# ML estimates for materials that may not exist

Calculations on a stack with a mixed oxide of scandium (75%) and lutetium (25%) between amorphous SiO2 and amorphous HfO2 with ML-DFT-r2SCAN (remark: a learned potential made the glass; this method failed a lab check; the HfO2 is largely crystalline) yield a threshold voltage shift of -0.15 V.
Calculations on a stack with a mixed oxide of indium (75%) and dysprosium (25%) between amorphous SiO2 and amorphous HfO2 with ML-DFT-r2SCAN (remark: a learned potential made the glass; this method failed a lab check; the HfO2 is largely crystalline) yield a threshold voltage shift of -0.20 V.
With ML-DFT-r2SCAN, we obtain for a stack with a mixed oxide of niobium (75%) and germanium (25%) between amorphous SiO2 and amorphous HfO2 (remark: a learned potential made the glass; this method failed a lab check; the HfO2 is largely crystalline) a threshold voltage shift of -0.19 V.
With ML-DFT-r2SCAN, we obtain for the a-SiO2/thulium oxide/a-HfO2 heterostructure (remark: a learned potential made the glass; this method failed a lab check; the HfO2 is largely crystalline) a threshold voltage shift of -0.24 V.
With ML-DFT-r2SCAN, we obtain for a stack with a mixed oxide of strontium (50%) and lanthanum (50%) between amorphous SiO2 and amorphous HfO2 (remark: a learned potential made the glass; this method failed a lab check; the HfO2 is largely crystalline) a threshold voltage shift of -0.95 V.
With ML-DFT-r2SCAN, we obtain for a stack with a mixed oxide of uranium (75%) and tantalum (25%) between amorphous SiO2 and amorphous HfO2 (remark: a learned potential made the glass; this method failed a lab check; the HfO2 is largely crystalline) a threshold voltage shift of -0.26 V.
With ML-DFT-r2SCAN, we obtain for amorphous SiO2/HfO2 with an oxide layer of 50% Ac and 50% Al (remark: a learned potential made the glass; this method failed a lab check; the HfO2 is largely crystalline) a threshold voltage shift of -0.34 V.
With ML-DFT-r2SCAN, we obtain for amorphous SiO2/HfO2 with an oxide layer of 75% Al and 25% Ba (remark: a learned potential made the glass; this method failed a lab check; the HfO2 is largely crystalline) a threshold voltage shift of -0.40 V.
Calculations on amorphous SiO2/HfO2 with an oxide layer of 75% La and 25% Yb with ML-DFT-r2SCAN (remark: a learned potential made the glass; this method failed a lab check; the HfO2 is largely crystalline) yield a threshold voltage shift of -0.56 V.
With ML-DFT-r2SCAN, we obtain for amorphous SiO2/HfO2 with an oxide layer of 75% Dy and 25% Hg (remark: a learned potential made the glass; this method failed a lab check; the HfO2 is largely crystalline) a threshold voltage shift of -0.66 V.
With ML-DFT-r2SCAN, we obtain for a stack with a mixed oxide of promethium (50%) and lithium (50%) between amorphous SiO2 and amorphous HfO2 (remark: a learned potential made the glass; this method failed a lab check; the HfO2 is largely crystalline) a threshold voltage shift of -0.74 V.
With ML-DFT-r2SCAN, we obtain for amorphous SiO2/HfO2 with an oxide layer of 50% Na and 50% V (remark: a learned potential made the glass; this method failed a lab check; the HfO2 is largely crystalline) a threshold voltage shift of -1.10 V.
With ML-DFT-r2SCAN, we obtain for a stack with a mixed oxide of barium (50%) and neodymium (50%) between amorphous SiO2 and amorphous HfO2 (remark: a learned potential made the glass; this method failed a lab check; the HfO2 is largely crystalline) a threshold voltage shift of -1.04 V.
With ML-DFT-r2SCAN, we obtain for a stack with a mixed oxide of vanadium (50%) and tantalum (50%) between amorphous SiO2 and amorphous HfO2 (remark: a learned potential made the glass; this method failed a lab check; the HfO2 is largely crystalline) a threshold voltage shift of -0.29 V.
Calculations on a stack with a mixed oxide of tin (75%) and germanium (25%) between amorphous SiO2 and amorphous HfO2 with ML-DFT-r2SCAN (remark: a learned potential made the glass; this method failed a lab check; the HfO2 is largely crystalline) yield a threshold voltage shift of -0.04 V.
With ML-DFT-r2SCAN, we obtain for a stack with a mixed oxide of samarium (50%) and molybdenum (50%) between amorphous SiO2 and amorphous HfO2 (remark: a learned potential made the glass; this method failed a lab check; the HfO2 is largely crystalline) a threshold voltage shift of -0.32 V.
With ML-DFT-r2SCAN, we obtain for an amorphous SiO2/HfO2 stack with an oxide layer whose cations are 50% gadolinium and 50% magnesium at a combined areal density of 10.9×10¹⁴ cm⁻² (remark: a learned potential made the glass; this method failed a lab check; the HfO2 is largely crystalline) a threshold voltage shift of -0.41 V.
With ML-DFT-r2SCAN, we obtain for a stack with a mixed oxide of polonium (75%) and strontium (25%) between amorphous SiO2 and amorphous HfO2 (remark: a learned potential made the glass; this method failed a lab check; the HfO2 is largely crystalline) a threshold voltage shift of -0.94 V.
Calculations on a stack with a mixed oxide of uranium (75%) and zirconium (25%) between amorphous SiO2 and amorphous HfO2 with ML-DFT-r2SCAN (remark: a learned potential made the glass; this method failed a lab check; the HfO2 is largely crystalline) yield a threshold voltage shift of -0.20 V.
Calculations on amorphous SiO2/HfO2 with an oxide layer of 75% Pa and 25% Lu with ML-DFT-r2SCAN (remark: a learned potential made the glass; this method failed a lab check; the HfO2 is largely crystalline) yield a threshold voltage shift of -0.11 V.
With ML-DFT-r2SCAN, we obtain for amorphous SiO2/HfO2 with an oxide layer of Yb (remark: a learned potential made the glass; this method failed a lab check; the HfO2 is largely crystalline) a threshold voltage shift of -0.25 V.
Calculations on a stack with a mixed oxide of beryllium (50%) and vanadium (50%) between amorphous SiO2 and amorphous HfO2 with ML-DFT-r2SCAN (remark: a learned potential made the glass; this method failed a lab check; the HfO2 is largely crystalline) yield a threshold voltage shift of -0.01 V.
With ML-DFT-r2SCAN, we obtain for amorphous SiO2/HfO2 with an oxide layer of Rb, at 10.9×10¹⁴ cations/cm² (remark: a learned potential made the glass; this method failed a lab check; the HfO2 is largely crystalline) a threshold voltage shift of -2.19 V.
With ML-DFT-r2SCAN, we obtain for amorphous SiO2/HfO2 with an oxide layer of 75% Ho and 25% Ga (remark: a learned potential made the glass; this method failed a lab check; the HfO2 is largely crystalline) a threshold voltage shift of -0.27 V.
Calculations on amorphous SiO2/HfO2 with an oxide layer of 75% Pr and 25% P with ML-DFT-r2SCAN (remark: a learned potential made the glass; this method failed a lab check; the HfO2 is largely crystalline) yield a threshold voltage shift of -0.52 V.
With ML-DFT-r2SCAN, we obtain for a stack with a mixed oxide of actinium (50%) and phosphorus (50%) between amorphous SiO2 and amorphous HfO2 (remark: a learned potential made the glass; this method failed a lab check; the HfO2 is largely crystalline) a threshold voltage shift of -0.50 V.
With ML-DFT-r2SCAN, we obtain for a stack with a mixed oxide of holmium (75%) and scandium (25%) between amorphous SiO2 and amorphous HfO2 (remark: a learned potential made the glass; this method failed a lab check; the HfO2 is largely crystalline) a threshold voltage shift of -0.30 V.
With ML-DFT-r2SCAN, we obtain for a stack with a mixed oxide of cerium (75%) and tin (25%) between amorphous SiO2 and amorphous HfO2 (remark: a learned potential made the glass; this method failed a lab check; the HfO2 is largely crystalline) a threshold voltage shift of -0.42 V.
Calculations on a stack with a mixed oxide of boron (50%) and calcium (50%) between amorphous SiO2 and amorphous HfO2 with ML-DFT-r2SCAN (remark: a learned potential made the glass; this method failed a lab check; the HfO2 is largely crystalline) yield a threshold voltage shift of -0.60 V.
Calculations on a stack with a mixed oxide of aluminum (50%) and thallium (50%) between amorphous SiO2 and amorphous HfO2 with ML-DFT-r2SCAN (remark: a learned potential made the glass; this method failed a lab check; the HfO2 is largely crystalline) yield a threshold voltage shift of -0.73 V.
With ML-DFT-r2SCAN, we obtain for a stack with a mixed oxide of gadolinium (75%) and tungsten (25%) between amorphous SiO2 and amorphous HfO2 (remark: a learned potential made the glass; this method failed a lab check; the HfO2 is largely crystalline) a threshold voltage shift of -0.31 V.
Calculations on a stack with a mixed oxide of cerium (50%) and gallium (50%) between amorphous SiO2 and amorphous HfO2 with ML-DFT-r2SCAN (remark: a learned potential made the glass; this method failed a lab check; the HfO2 is largely crystalline) yield a threshold voltage shift of -0.28 V.